Machine-learning estimates, not calculations

Crystal	Symmetry	System	Theory	Result
4H-SiC	-	first-neighbour pair formed by Si occupying one C site and Sn occupying one Si site	ML-predicted HSE06	energy released by the reaction Si_C(0) + Sn_Si(0) → Si_C–Sn_Si(0) -0.14 eV
β-Ga2O3	-	first-neighbour pair formed by In on the Ga sublattice and As on the O sublattice	surrogate HSE06	energy released by the reaction As_O(+5) + In_Ga(0) → As_O–In_Ga(+5) -0.15 eV
monoclinic HfO2	-	Na_Hf substitutional defect adjacent to Ta on the Hf sublattice	ML-predicted HSE06	reaction energy gain for Na_Hf(+1) + Ta_Hf(+1) → Na_Hf–Ta_Hf(+2) -0.12 eV
c-Si	-	indium at a silicon site next to a strontium atom occupying a silicon site	surrogate HSE06	pair binding energy for a Fermi level at the conduction band's bottom 0.44 eV
MgO	Fm-3m	As substituting for O next to a single Ga atom replacing O	ML-estimated HSE06	binding energy of the complex formed via As_O(-1) + Ga_O(-1) → As_O–Ga_O(-2) 0.39 eV
α-Al2O3	-	vacancy of Al next to interstitial Na	estimated HSE06	binding energy for v_Al(+1) + Na_i(+1) → v_Al–Na_i(+2) 1.07 eV
α-GaN	-	one F atom in an interstitial position paired with a single Cu atom replacing Ga at nearest-neighbour distance	ML-estimated HSE06	binding energy for Cu_Ga(-1) + F_i(-1) → Cu_Ga–F_i(-2) -0.02 eV
hexagonal La2O3	-	Al on La's site next to C on La's site	ML-estimated HSE06	complex binding energy with E_F at the conduction band's bottom 0.16 eV